Machine-learning estimates, not calculations

We ran surrogate r2SCAN+rVV10 on tungsten carbide (11-20) on Pd2B (010) and found that its W_sep is 3.08 J/m².
When platinum manganese (001) on BaNb7O9 (001) is calculated with surrogate r2SCAN+rVV10, the W_sep is 2.32 J/m².
When Nb3Au (111) on CuPN2 (110) is calculated with surrogate r2SCAN+rVV10 (remark: this method failed a lab check: work of separation), the W_sep is 3.61 J/m².
We ran surrogate r2SCAN+rVV10 on rubidium sulfide (111) on SrMg2Bi2 (10-11) and found that its W_sep is 0.44 J/m².
When P63/mmc Hf(10-11) on P-3m1 BaMg2Sb2(0001) is calculated with surrogate r2SCAN+rVV10 (remark: this method failed a lab check: work of separation), the W_sep is 1.72 J/m².
When YPt3 (100) on molybdenum disilicide (001) is calculated with surrogate r2SCAN+rVV10, the W_sep is 4.66 J/m².
When tantalum (110) on CuAu (110) is calculated with surrogate r2SCAN+rVV10, the W_sep is 4.3 J/m².
We ran surrogate r2SCAN+rVV10 on silica (001) [I-42d] on Zr3GeO8 (001) and found that its W_sep is 2.72 J/m².